Calculated results with some random noise added

| Formula | Symmetry | Case | Functional | Remark | Result |
|---|---|---|---|---|---|
| wurtzite GaN | P63mc | Mn on Ga's site next to interstitial Be | approximate hybrid DFT (HSE06) | - | pairing energy (Fermi level at the conduction band minimum, energy cost of separating the pair) 1.36 eV |
| 4H-carborundum | - | complex formed by As substituting for Si and Mg substituting for Si (AsSi–MgSi) | approximate hybrid DFT (HSE06) | - | pairing energy (As$_{Si}^{•}$ + Mg$_{Si}^{×}$ -> (As$_{Si}$-Mg$_{Si}$)$^{•}$, energy cost of separating the pair) -0.12 eV |
| monoclinic zirconium(IV) oxide | P2$_1$/c, monoclinic | complex formed by Ca substituting for Zr and N substituting for O (CaZr–NO) | approximate hybrid DFT (HSE06) | Ca_Zr–N_O(-1) has rearranged away from the named sites; the host may rearrange around Ca_Zr–N_O(-1) | pairing energy (Ca$_{Zr}$′′ + N$_{O}^{•}$ -> (Ca$_{Zr}$-N$_{O}$)′, energy cost of separating the pair) 1.04 eV |
| diamond cubic elemental silicon | Fd-3m, cubic | complex formed by B at a substitutional site and C at an interstitial site (B$_{Si}$–C$_{i}$) | approximate hybrid DFT (HSE06) | - | pairing energy (B$_{Si}$′ + C$_{i}^{×}$ -> (B$_{Si}$-C$_{i}$)′, energy cost of separating the pair) 0.96 eV |
| α-quartz silicon(IV) oxide | - | complex formed by Ga substituting for Si and Ga substituting for Si (GaSi–GaSi) | approximate hybrid DFT (HSE06) | - | pairing energy (Ga$_{Si}^{×}$ + Ga$_{Si}^{×}$ -> (Ga$_{Si}$-Ga$_{Si}$)$^{×}$, energy cost of separating the pair) 1.05 eV |
| monoclinic HfO2 | P21/c | Nb on Hf's site next to interstitial H | approximate hybrid DFT (HSE06) | - | pairing energy (Nb$_{Hf}^{×}$ + H$_{i}$′ -> (Nb$_{Hf}$-H$_{i}$)′, energy cost of separating the pair) 0.38 eV |
| 2H-moly disulfide | - | complex formed by F substituting for S and a vacant S site (FS–VS) | approximate hybrid DFT (HSE06) | F_S–v_S(+1) has its parts in two layers | pairing energy (F$_{S}^{•}$ + Va$_{S}^{×}$ -> (F$_{S}$-Va$_{S}$)$^{•}$, energy cost of separating the pair) -0.31 eV |
| zircon-type hafnium(IV) silicate | - | complex formed by P substituting for Si and H at an interstitial site (P$_{Si}$–H$_{i}$) | approximate hybrid DFT (HSE06) | the host may rearrange around P_Si–H_i(-6); some electrons of P_Si–H_i(-6) may be the host's own; P_Si–H_i(-6) may not be converged; some electrons of P_Si(-5) may be the host's own; P_Si(-5) may not be converged | pairing energy (P$_{Si}$′′′′′ + H$_{i}$′ -> (P$_{Si}$-H$_{i}$)′′′′′′, energy cost of separating the pair) -0.13 eV |
| α-aluminum(III) oxide | - | complex formed by F substituting for O and Zr substituting for Al (FO–ZrAl) | approximate hybrid DFT (HSE06) | some electrons of F_O–Zr_Al(-3) may be the host's own | pairing energy (F$_{O}$′ + Zr$_{Al}$′ + e⁻ -> (F$_{O}$-Zr$_{Al}$)′′′, energy cost of separating the pair) 2.71 eV |
| ordered Hf$_{0.5}$Zr$_{0.5}$O$_2$ | Pc, monoclinic | complex formed by La substituting for Zr and Ti substituting for Hf (LaZr–TiHf), ordered arrangement of the alloy atoms | approximate hybrid DFT (HSE06) | - | pairing energy (Fermi level in the middle of the gap, energy cost of separating the pair) 0.05 eV |
| wurtzite zinc monoxide | P6$_3$mc, hexagonal | complex formed by Ag substituting for Zn and Na substituting for Zn (AgZn–NaZn) | approximate hybrid DFT (HSE06) | a level of Na_Zn may be missing | pairing energy (Fermi level at the valence band maximum, energy cost of separating the pair) 0.47 eV |